Output of a DFT surrogate (not calculations)

- film of orthorhombic Sr$_{2}$PdO$_{3}$ (001) on cubic SrF$_{2}$ (110): ML-r2SCAN+rVV10 (remark: this method failed a lab check) work per unit area to separate the interface into two free surfaces 0.9 J m-2
- film of hexagonal V$_{2}$AlC (0001) on cubic RuSi (100): ML-r2SCAN+rVV10 (remark: this method failed a lab check) work per unit area to separate the interface into two free surfaces 5.1 J m-2
- film of cubic Ge (110) on tetragonal NbPd$_{3}$ (001): ML-r2SCAN+rVV10 (remark: this method failed a lab check) work per unit area to separate the interface into two free surfaces 3.3 J m-2
- Cmce KO(111) on F-43m BeS(110): ML-r2SCAN+rVV10 (remark: this method failed a lab check) work per unit area to separate the interface into two free surfaces 0.2 J m-2
- film of fcc Pd (111) on rhombohedral Sr$_{2}$NI (0001): ML-r2SCAN+rVV10 (remark: this method failed a lab check) work per unit area to separate the interface into two free surfaces 0.8 J m-2
- film of cubic CdS (110) on cubic GaP (111)B: ML-r2SCAN+rVV10 (remark: this method failed a lab check) work per unit area to separate the interface into two free surfaces 1.1 J m-2
- Imm2 Cu2SnTe3(101) on Pnma IrSi(010): ML-r2SCAN+rVV10 (remark: this method failed a lab check) work per unit area to separate the interface into two free surfaces 1.7 J m-2
- Im-3m Fe(110) on R-3m Bi2Te2Se(0001), fit 2: ML-r2SCAN+rVV10 (remark: this method failed a lab check) work per unit area to separate the interface into two free surfaces 1.5 J m-2
- Fm-3m TaC(100) on F-43m CdTe(100), fit 2: ML-r2SCAN+rVV10 (remark: this method failed a lab check) work per unit area to separate the interface into two free surfaces 0.7 J m-2
- I4/mmm WSi2(110) on Pnma BaSi2O5(100): ML-r2SCAN+rVV10 (remark: this method failed a lab check) work per unit area to separate the interface into two free surfaces 0.4 J m-2
- film of monoclinic Ga$_{2}$Se$_{3}$ (010) on cubic Ge (100): ML-r2SCAN+rVV10 (remark: this method failed a lab check) work per unit area to separate the interface into two free surfaces 1.0 J m-2
- film of orthorhombic TiSi (210) on hexagonal Nb$_{2}$GaC (0001): ML-r2SCAN+rVV10 (remark: this method failed a lab check) work per unit area to separate the interface into two free surfaces 4.1 J m-2
- film of antifluorite Rh$_{2}$P (110) on β-PbF$_{2}$ (110), coincidence cell 2: ML-r2SCAN+rVV10 (remark: this method failed a lab check) work per unit area to separate the interface into two free surfaces 0.8 J m-2
- Fm-3m HfN(100) on P6/mmm Li3N(10-10): ML-r2SCAN+rVV10 (remark: this method failed a lab check) work per unit area to separate the interface into two free surfaces 1.3 J m-2
- film of cubic TiIr$_{3}$ (100) on orthorhombic CaAg (001): ML-r2SCAN+rVV10 (remark: this method failed a lab check) work per unit area to separate the interface into two free surfaces 3.1 J m-2
- film of perovskite LaRhO$_{3}$ (110) on orthorhombic Cu$_{2}$SnTe$_{3}$ (101), coincidence cell 2: ML-r2SCAN+rVV10 (remark: this method failed a lab check) work per unit area to separate the interface into two free surfaces 1.4 J m-2
- film of orthorhombic InGaN$_{2}$ (100) [wurtzite (11-20)] on tetragonal ScVO$_{4}$ (110): ML-r2SCAN+rVV10 (remark: this method failed a lab check) work per unit area to separate the interface into two free surfaces 1.1 J m-2
- film of tetragonal TiSb$_{2}$ (110) on orthorhombic ZrGeTe$_{4}$ (010): ML-r2SCAN+rVV10 (remark: this method failed a lab check) work per unit area to separate the interface into two free surfaces 0.6 J m-2
- P42/nmc ZrO2(100) on Fm-3m Mg2Sn(110): ML-r2SCAN+rVV10 (remark: this method failed a lab check) work per unit area to separate the interface into two free surfaces 1.3 J m-2
- P41212 MgAs4(100) on Amm2 BaTiO3(010): ML-r2SCAN+rVV10 (remark: this method failed a lab check) work per unit area to separate the interface into two free surfaces 0.7 J m-2
- film of orthorhombic BaSi$_{2}$O$_{5}$ (100) on tetragonal CdAs$_{2}$ (110): ML-r2SCAN+rVV10 (remark: this method failed a lab check) work per unit area to separate the interface into two free surfaces 0.6 J m-2
- Pm-3m PrCd(100) on C2/m AlNbO4(001): ML-r2SCAN+rVV10 (remark: this method failed a lab check) work per unit area to separate the interface into two free surfaces 1.5 J m-2
- film of tetragonal Ba$_{2}$ZnN$_{2}$ (001) on rhombohedral RbTmO$_{2}$ (10-11): ML-r2SCAN+rVV10 (remark: this method failed a lab check) work per unit area to separate the interface into two free surfaces 0.6 J m-2
- film of hexagonal CdS (10-10) on orthorhombic RuAs$_{2}$ (001), coincidence cell 2: ML-r2SCAN+rVV10 (remark: this method failed a lab check) work per unit area to separate the interface into two free surfaces 1.1 J m-2
- film of fcc Ag (111) on spinel MgIn$_{2}$S$_{4}$ (100): ML-r2SCAN+rVV10 (remark: this method failed a lab check) work per unit area to separate the interface into two free surfaces 0.9 J m-2
- I4/mmm La2BiO2(103) on Fm-3m HfO2(111): ML-r2SCAN+rVV10 (remark: this method failed a lab check) work per unit area to separate the interface into two free surfaces 1.2 J m-2
- film of cubic TbHg (111) on tetragonal GeO$_{2}$ (110): ML-r2SCAN+rVV10 (remark: this method failed a lab check) work per unit area to separate the interface into two free surfaces 2.9 J m-2
- I4/mmm TiAl3(112) on Pm-3m ScF3(110): ML-r2SCAN+rVV10 (remark: this method failed a lab check) work per unit area to separate the interface into two free surfaces 0.8 J m-2
- film of cubic BaF$_{2}$ (110) on rhombohedral NaInSe$_{2}$ (01-12): ML-r2SCAN+rVV10 (remark: this method failed a lab check) work per unit area to separate the interface into two free surfaces 0.3 J m-2
- film of cubic LaNi$_{2}$ (111) on trigonal Ag$_{2}$BaS$_{2}$ (0001): ML-r2SCAN+rVV10 (remark: this method failed a lab check) work per unit area to separate the interface into two free surfaces 2.2 J m-2
- film of hexagonal PrBr$_{3}$ (10-11) on Ruddlesden-Popper Ca$_{3}$Ti$_{2}$O$_{7}$ (100): ML-r2SCAN+rVV10 (remark: this method failed a lab check) work per unit area to separate the interface into two free surfaces 0.4 J m-2
- film of cubic ZrN (100) on hexagonal Co (10-10): ML-r2SCAN+rVV10 (remark: this method failed a lab check) work per unit area to separate the interface into two free surfaces 2.8 J m-2